{"formula": "LiYSiSe4", "sg": "P21", "xc": "ML-r²SCAN+rVV10", "distance to the next valence band [eV]": 0.10}
{"formula": "UAu2Si2", "sg": "P4/nmm", "xc": "ML-r2SCAN", "lowest plasma frequency [eV]": 2.0}
{"formula": "Zn2(AsO4)Cl", "sg": "P21/m", "xc": "ML-r²SCAN+U shifted to the HSE06 gap", "onset of direct absorption at 1 per μm [eV]": 5.0}
{"formula": "Lu2WO6", "sg": "P2/c", "case": "H at an interstitial site, under the most favorable growth conditions for the defect", "xc": "ML-r²SCAN with HSE06 band edges", "remark": "further charges may be stable", "formation energy with Fermi level at valence band top (charge +1) [eV]": -2.3}
{"formula": "Sc3Cu", "sg": "Pnma", "xc": "ML-r2SCAN", "largest atomic moment [μB]": 0.13}
{"formula": "LaCuP", "sg": "P63/mmc", "xc": "ML-r2SCAN", "interband ε2 (1.25 eV)": 8}
{"formula": "Ge2H4C11BrN4F8", "sg": "C2", "xc": "ML-r²SCAN+rVV10", "density [g/cm³]": 2.5}
{"formula": "Ca4Sc2NbZn2Ni9", "sg": "P4/mmm", "xc": "ML-r2SCAN", "cohesive energy [eV/atom]": 4.0}
{"formula": "SrScCuOS2", "sg": "Cmcm", "xc": "ML-r2SCAN", "electron polaron binding [meV]": 82}
{"formula": "CsTlCaO3", "sg": "Cmcm", "xc": "ML-r2SCAN", "hydrostatic bulk modulus [GPa]": 58}
{"formula": "Ba2HoBiO6", "sg": "R3", "xc": "ML-r2SCAN", "ionic permittivity": 18}
{"formula": "Tl3AsSe4", "sg": "Pnma", "xc": "ML-r²SCAN+rVV10", "distance to the next valence band [eV]": 0.00}